Machine-learning estimates, not calculations

film of c-BN(110) on ferroelectric orthorhombic ZrO2(110); estimated r²SCAN+rVV10; work of separation 2.5 J m⁻²
film of ScRh3(100) on tetragonal YSi2(001); estimated r²SCAN+rVV10; work of separation 6.27 J m⁻²
film of Cs(100) on PtGeSe(010); estimated r²SCAN+rVV10 (remark: this method failed a lab check: work of separation); work of separation 1.34 J m⁻²
Au(001) on KBr(001) (rock salt structure); estimated r²SCAN+rVV10 (remark: this method failed a lab check: a work of adhesion's change between two substrates); work of separation 0.48 J m⁻²
film of AuZn(100) on CuSbS2(001); estimated r²SCAN+rVV10 (remark: this method failed a lab check: work of separation); work of separation 1.16 J m⁻²
film of Ni2In3(10-10) on V(110); estimated r²SCAN+rVV10; work of separation 3.65 J m⁻²
P63mc AlN(11-20) on Cmc21 Ca3Ti2O7(110); estimated r²SCAN+rVV10; work of separation 2.16 J m⁻²
R-3m LiPb(11-20) on R-3m CdCN2(11-20); estimated r²SCAN+rVV10 (remark: this method failed a lab check: work of separation); work of separation 1 J m⁻²
film of ThGe(100) on Au(110); estimated r²SCAN+rVV10; work of separation 2.66 J m⁻²
film of Na2O(111) on rhombohedral MoS2(0001); estimated r²SCAN+rVV10; work of separation 0.37 J m⁻²
film of monoclinic Al2O3(100) on SrHfO3(101); estimated r²SCAN+rVV10; work of separation 2 J m⁻²
film of Rb2Te(111) on Sr3BiN(110); estimated r²SCAN+rVV10; work of separation 0.38 J m⁻²
film of Pt(110) on Ti(0001); estimated r²SCAN+rVV10; work of separation 6.48 J m⁻²
Pm-3m ThRh3(111) on Pm-3m RuAl(110); estimated r²SCAN+rVV10; work of separation 3.93 J m⁻²
Cu(001) on GeO2(100) (rutile structure); estimated r²SCAN+rVV10 (remark: this method failed a lab check: a work of adhesion's change between two substrates); work of separation 0.88 J m⁻²
I4/mmm ZrAl3(001) on Pm-3m PaIr3(100); estimated r²SCAN+rVV10; work of separation 6.58 J m⁻²
film of Ta(100) on NbAs(001); estimated r²SCAN+rVV10; work of separation 4.66 J m⁻²
film of VRh3(100) on LaCu2(0001); estimated r²SCAN+rVV10; work of separation 3.82 J m⁻²
film of YTaO4(010) on Cu2HgSiSe4(010); estimated r²SCAN+rVV10; work of separation 0.27 J m⁻²
film of Cu2SnTe3(010) on MgCu2(111); estimated r²SCAN+rVV10; work of separation 1.41 J m⁻²
film of TiAl(101) on Ta3N5(001); estimated r²SCAN+rVV10 (remark: this method failed a lab check: work of separation); work of separation 3.12 J m⁻²
film of Au(110) on SnO2(100); estimated r²SCAN+rVV10 (remark: this method failed a lab check: work of separation); work of separation 0.95 J m⁻²
film of ThGe(100) on TiSi(210); estimated r²SCAN+rVV10; work of separation 2.04 J m⁻²
film of HfSiS(001) on AlTi4N3(0001); estimated r²SCAN+rVV10; work of separation 3.08 J m⁻²